Surrogate-model predictions

R-3m Sb2Te3(0001) on P63/mmc K3As(0001) / estimated r2SCAN+rVV10 / work of interfacial separation: 0.4 J/m^2